Estimated by a model fitted to DFT

| formula | functional | remark | work of separation [J/m²] |
|---|---|---|---|
| film of Ce(111) on Hf-terminated SrHfO₃(010) (orthorhombic perovskite type) | surrogate r²SCAN+rVV10 | this method failed a lab check: a work of adhesion's change between two substrates | 1.78 |
| BaNbO₃(100) (Pm3̄m) grown on AuSn₄(010) (Ccce) | surrogate r²SCAN+rVV10 | - | 1.03 |
| Sr₄P₂O(001) (I4/mmm) grown on RbCl(100) (Fm3̄m) | surrogate r²SCAN+rVV10 | - | 0.7 |
| BP(111)B (F4̄3m) grown on ZrO₂(111) (Fm3̄m) | surrogate r²SCAN+rVV10 | - | 1.28 |
| Sn(100) (I4₁/amd) grown on BeSe(110) (F4̄3m) | surrogate r²SCAN+rVV10 | this method failed a lab check: work of separation | 0.34 |
| film of TiN(001) on HfN(110) (rock salt type) | surrogate r²SCAN+rVV10 | this method has passed no lab check, and failed one on pairs that react | 2.44 |
| LiGa(100) (Fd3̄m) grown on TaRu(110) (P4/mmm) | surrogate r²SCAN+rVV10 | - | 3.04 |
| MgGeP₂(001) (I4̄2d) grown on NaTmS₂(101̄4) (R3̄m) | surrogate r²SCAN+rVV10 | - | 0.87 |
| HfH₂(101) (I4/mmm) grown on AlGaN₂(100) (Pmc2₁) [wurtzite (11-20)] | surrogate r²SCAN+rVV10 | this method failed a lab check: work of separation | 1.97 |
| film of Be(0001) on YSi(010) (CrB type) | surrogate r²SCAN+rVV10 | this method has passed no lab check, and failed one on pairs that react | 2.22 |
| film of Al(001) on KBr(001) (rock salt type) | surrogate r²SCAN+rVV10 | this method failed a lab check: a work of adhesion's change between two substrates | 0.27 |
| ZrO₂(001) (P4₂/nmc) grown on Cu₂ZnGeSe₄(001) (I4̄2m) | surrogate r²SCAN+rVV10 | - | 0.42 |